ML estimates for materials that may not exist (not first-principles results).

ML-r2SCAN+rVV10 run on bilayer Nb2Te (remark: this method failed a lab check) finished: separation energy per unit area = 0.520 J m-2
ML-r2SCAN+D3 run on amorphous As26Ga15Se59 (remark: a learned potential made the glass) finished: predicted band gap excluding tail states = 1.62 eV
ML-HSE06 + spin-orbit coupling run on AlGaAs (Al fraction 0.5)–InAlP (In fraction 0.6875) heterointerface, pseudomorphic on InP(001) (remark: this method failed a lab check) finished: valence band offset ΔE_v (positive if lower in the second layer) = 0.40 eV
ML-r2SCAN+rVV10 with HSE06 band edges run on Bi(0001) on Ta2O5(111) (B-type pentoxide structure) finished: Schottky barrier Φ_n = 1.08 eV